Estimates, from a fitted model

For each compound: ML-estimated forbidden gap [electron volts]; ML-estimated highest Raman-active frequency [wavenumbers]; ML-estimated Debye temperature θ_D [K]
Sr3Dy2P4S16 3.14 580 260
Co₀.₀₄₀₂Rh₀.₆₂₉₈O₂ 0.92 830 410
Gd₃BS₃Se₃ 1.86 660 240
GeH17S3N5 (P-1) 4.10 3200 330
Re₆RbSe₈I₃ 1.40 320 130
Eu₄TiSe₄O₄ 0.85 470 260
Ag₃CsTe₂ (No. 12) 0.88 150 130
NdGeCu₂S₄ 2.17 380 310
In₀.₅₆Ga₀.₄₄As 0.73 250 270
ZnIn₂Se₂.₆Te₁.₄ 1.71 220 190
Ga₀.₉In₀.₁As₀.₁₃₄Sb₀.₈₆₆ 0.61 250 270
KGeI3 1.85 170 130
KAl0.3Ga0.7H4 5.51 2000 260
B₀.₉₅C₀.₀₅N (No. 194) 5.78 1700 820
Li₁.₉₂Na₀.₀₈TeMoO₆ 3.80 950 330
Cs₃CoC₆N₆ 4.94 2100 200
Zn1.1Al1.9O4 6.01 770 730
Sn₀.₅₂Ca₀.₄₈Se 1.11 190 240
Cu₀.₀₁Bi₂SeTeS 0.30 220 170
Cs₃.₈Rb₀.₂HgSe₄HO₀.₅ (No. 14) 1.75 990 120
WFeCa₂O₆ (No. 14) 1.33 800 450
GaSb₆Os 0.29 220 260
In₀.₂₅Ga₁.₇₅FeSe₄ 1.66 280 240
Cs₂Sr₃P₄O₁₄ (No. 19) 6.62 1100 320